{"compound": "Na2Sr2Dy2Mg2Tl", "space_group": "P3m1", "method": "ML-GGA-PBEsol", "incompressibility [GPa]": 21.4}
{"compound": "tungsten trioxide", "space_group": "Pna2₁, no. 33", "system": "C(O) center", "method": "ML-HSE", "remark": "further charges may be stable", "(0/+) defect level above the top of the valence band [eV]": 2.98}
{"compound": "Ga₃Pu₈YRb₁₂O₂₄", "space_group": "C2/m, no. 12", "method": "ML-r²SCAN+rVV10", "electron effective mass m* [m_e]": 2.8}
{"compound": "1L-ZrNCl/Pb(100)", "method": "ML-r²SCAN+rVV10", "work per unit area to rigidly separate the interface [J m-2]": 0.28}
{"compound": "hexagonal MoS₂(0001)/AgInTe₂(103) interface", "method": "ML-r²SCAN+rVV10 with HSE06 band edges", "valence band offset Ev(MoS₂) − Ev(AgInTe₂) [eV]": -0.40}
{"compound": "PbPdO3", "space_group": "P4mm", "system": "temperature: 300", "method": "ML-r²SCAN", "average lattice thermal conductivity κL at 300 K without isotope scattering (Boltzmann transport equation, r2SCAN) [W m⁻¹ K⁻¹]": 11.4}
{"compound": "Pd4PtP", "space_group": "P4/mcc", "system": "neutral P vacancy, P-rich", "method": "ML-r²SCAN", "formation enthalpy [eV]": 2.63}
{"compound": "Sc₂CaSi₂", "space_group": "P321, no. 150", "system": "neutral V(Ca) center, Ca-rich limit", "method": "ML-r²SCAN", "formation enthalpy [eV]": 2.87}
{"compound": "V₂HfSi", "space_group": "P4₂/m, no. 84", "method": "ML-r²SCAN", "shear modulus of elasticity [GPa]": 77}
{"compound": "Pt₃Ga/AlAs(110) metal-semiconductor junction", "method": "ML-r²SCAN with HSE06 band edges", "remark": "this method failed a lab check", "electron Schottky barrier [eV]": 0.95}
{"compound": "amorphous Zn91Si9 oxide", "method": "ML-r²SCAN+rVV10", "remark": "a learned potential made the glass", "energy of formation ΔEf [eV atom⁻¹]": -1.73}
{"compound": "Be(0001) on Bi2O3(−101) (bismite structure)", "method": "ML-r²SCAN+rVV10", "remark": "this method failed a lab check", "interfacial cleavage energy [J m-2]": 1.06}
{"compound": "SiC₂N₄(110) on MgGeAs₂(110)", "method": "ML-r²SCAN+rVV10", "remark": "this method failed a lab check", "work of separation (WoS) [J m-2]": 0.57}
{"compound": "RhAg9Ga8", "space_group": "P2/c", "system": "neutral Ag vacancy, Ag-rich", "method": "ML-r²SCAN", "formation enthalpy [eV]": 0.28}
{"compound": "Pd₁₆S₇(110) on SiB₃(110)", "method": "ML-r²SCAN+rVV10", "remark": "this method failed a lab check", "work of separation (WoS) [J m-2]": 3.04}
{"compound": "CsBF4", "space_group": "Pnma", "method": "ML-r²SCAN", "electron effective mass m* [m_e]": 0.56}